Estimates, from a fitted model

compound | ML-estimated a-axis length [Å]
Al2 Pt2 Sr1 (space group I4/mmm): 4.527
YbNi2.96Pt0.04Al9.23 (space group R32): 8.06
Nb5 Pd4 Zn4 (space group I4/m): 6.48
Dy3Mn2N6 (space group P63/m): 7.43
Co1 P5 Zr10 (space group I4/mcm): 8.20
Ag1 Ge1 In1 P1 (space group P4/nmm): 4.603
MgAu2S2 (space group I41/amd): 5.504
CeSeCoO (space group P4/nmm): 3.903